We used a machine-learned model to estimate what the named method would give for every value below; these are not calculations or measurements. Some random noise has been added.

Applied to the Bi4V complex in Si with interstitial Ru attached (remark: all defects neutral), ML-HSE06 gives the interstitial trapping energy as about 0.9 eV.
Our ML-HSE06 estimate of the vacancy-dopant cluster binding energy (amount by which the neutral cluster lies below all its isolated neutral parts) for the BiBe3V complex in Si-I is 6.8 eV.
For the Li_i defect added to the vacancy-centred S2V cluster in diamond-cubic Ge (Fd-3m) (remark: all defects neutral), the ML-HSE06 incremental interstitial binding energy is about 2.1 eV.
The table lists the ML-HSE06 association energy (neutral pair from neutral constituents, energy cost of separating the pair) for interstitial N next to interstitial O in zinc-blende SiGe (F-43m, an ordered alloy) as 1.6 eV.
Note that the ML-HSE06 binding energy of the complex (neutral defects, positive if bound) for a defect pair of C on the Si site and a vanadium interstitial defect in zinc blende SiGe (long-range-ordered alloy) is 0.70 eV.
Turning to the Ta interstitial attached to a dopant-vacancy complex of composition Sn3V in Si-I, the ML-HSE06 neutral-interstitial binding energy amounts to 2.0 eV.
